Approximate values: calculated results with some random noise added.

Method: approximate HSE; property: ε(+2/+3) − E$_{v}$; structure: the $\mathrm{N_{Se}}$–$\mathrm{N_{Se}}$ center in zinc selenide (remark: the host may rearrange around N_Se–N_Se(+2)); value: about 0.43 eV.
Approximate HSE | the $\mathrm{Sr_{Zr}}$–$\mathrm{Ca_{Zr}}$ center in monoclinic zirconia (remark: the host may rearrange around Ca_Zr–Sr_Zr(+1); a lower state of Ca_Zr–Sr_Zr(+1) may be missing; the host may rearrange around Ca_Zr–Sr_Zr(0)) | ε(0/+1) − E$_{v}$ | 0.62 eV
Note that the approximate r²SCAN ε(+2/+3) − E$_{v}$ for the $\mathrm{Si_{Y}}$–$\mathrm{Ge_{Y}}$ center in C-type yttrium oxide is -0.23 eV.
In approximate r²SCAN, the ε(0/+2) − E$_{v}$ associated with the $\mathrm{Ga_{Al}}$–$\mathrm{C_{O}}$ center in alpha-alumina is about 2.3 eV.
What does approximate HSE give for the ε(-1/0) − E$_{v}$ of the $\mathrm{Zr_{Hf}}$–$\mathrm{Ti_{Hf}}$ center in monoclinic hafnium oxide? about 3.86 eV.
This section concerns Si on Y's site next to Si on Y's site in cubic Y2O3 (Ia-3) (remark: the host may rearrange around Si_Y–Si_Y(0); the host may rearrange around Si_Y–Si_Y(-2)), whose ε(-2/0) − E$_{v}$ in approximate r²SCAN is 4.1 eV.
Modelling B on Al's site next to Li on Al's site in wurtzite AlN (P63mc) with approximate HSE, one finds that the ε(-1/0) − E$_{v}$ is 1.00 eV.
This section concerns Si on Hf's site next to W on Hf's site in HfZrO4 (Pc, an ordered alloy), whose ε(+2/+3) − E$_{v}$ in approximate PBE0 is 1.3 eV.
The approximate HSE result for the ε(-3/-2) − E$_{v}$ of the $\mathrm{V_{Ga}}$–$\mathrm{Zn_{Ga}}$ center in gallium antimonide is 0.2 eV.
